Surrogate-model predictions

{"compound": "R-3 MgPdF6(0001) on P3121 GaPO4(0001)", "method": "ML-r²SCAN+rVV10", "work of separation W_sep [J m-2]": 1.7}
{"compound": "Fm-3m Cu(100) on I41/amd LuVO4(110)", "method": "ML-r²SCAN+rVV10", "remark": "this method failed a lab check: work of separation", "work of separation W_sep [J m-2]": 0.9}
{"compound": "P-3m1 SrZn2P2(10-11) on F-43m SiGe(110)", "method": "ML-r²SCAN+rVV10", "work of separation W_sep [J m-2]": 0.9}
{"compound": "praseodymium aluminate (11-20)/InGaSb2(100) [zincblende (110)] interface", "method": "ML-r²SCAN+rVV10", "work of separation W_sep [J m-2]": 0.8}
{"compound": "P63/mcm Mn5Ge3(10-10) on Ia-3 In2O3(110)", "method": "ML-r²SCAN+rVV10", "remark": "this method failed a lab check: work of separation", "work of separation W_sep [J m-2]": 1.8}
{"compound": "P-3m1 Co2AlSi2(01-11) on F-43m LiZnN(110)", "method": "ML-r²SCAN+rVV10", "remark": "this method failed a lab check: work of separation", "work of separation W_sep [J m-2]": 2}
{"compound": "platinum(001) deposited on tin dioxide (110)", "method": "ML-r²SCAN+rVV10", "remark": "this method failed a lab check: a work of adhesion's change between two substrates", "work of separation W_sep [J m-2]": 1.7}
{"compound": "Pm-3m LuPd(100) on I-42d CdSiAs2(110)", "method": "ML-r²SCAN+rVV10", "remark": "this method failed a lab check: work of separation", "work of separation W_sep [J m-2]": 2.6}
{"compound": "strontium nitride bromide (10-14)/hexagonal boron nitride (0001) interface", "method": "ML-r²SCAN+rVV10", "work of separation W_sep [J m-2]": 0.3}
{"compound": "zinc diselenide (110)/tetragonal barium titanate (210) interface", "method": "ML-r²SCAN+rVV10", "work of separation W_sep [J m-2]": 0.7}
{"compound": "silver(100)/KErS2(0001) interface", "method": "ML-r²SCAN+rVV10", "remark": "this method failed a lab check: work of separation", "work of separation W_sep [J m-2]": 0.3}
{"compound": "Hf2Ge(112)/SrCaSn(100) interface", "method": "ML-r²SCAN+rVV10", "remark": "this method failed a lab check: work of separation", "work of separation W_sep [J m-2]": 1.9}
{"compound": "platinum(II) sulfide (101)/indium monoselenide (0001) [P6_3/mmc] interface", "method": "ML-r²SCAN+rVV10", "work of separation W_sep [J m-2]": 0.3}
{"compound": "NaInSe2(11-20)/barium telluride (100) interface", "method": "ML-r²SCAN+rVV10", "work of separation W_sep [J m-2]": 0.5}
{"compound": "R-3c LaCuO3(11-20) on Pm-3m TmIn3(110)", "method": "ML-r²SCAN+rVV10", "work of separation W_sep [J m-2]": 3.7}
{"compound": "rhodium monotelluride (10-10)/Ir3Si(110) interface", "method": "ML-r²SCAN+rVV10", "work of separation W_sep [J m-2]": 2.6}